Properties predicted by machine learning:

When TiAl(101) bonded to V₂C(110) (ζ-Fe2N type) is calculated with ML-r2SCAN+rVV10 (remark: this method failed a lab check), the work of interfacial separation per unit area is 4.0 J/m2. When Pt(001) bonded to Ta₂C(011̄1) (anti-CdI2 type) is calculated with ML-r2SCAN+rVV10 (remark: this method failed a lab check), the work of interfacial separation per unit area is 5.1 J/m2. When Cr(110) bonded to SnO₂(100) (rutile type) is calculated with ML-r2SCAN+rVV10 (remark: this method failed a lab check), the work of interfacial separation per unit area is 3.6 J/m2. We ran ML-r2SCAN+rVV10 on Bi(0001) bonded to Al-ended Ti₂AlC(0001) (211 MAX type) (remark: this method failed a lab check) and found that its work of interfacial separation per unit area is 0.8 J/m2.